Surrogate-model predictions

YB4(001) on Ca4As2O(001); ML-estimated r2SCAN+rVV10 (remark: this method failed a lab check: work of separation); ideal work of separation (W_sep): 2.07 J/m^2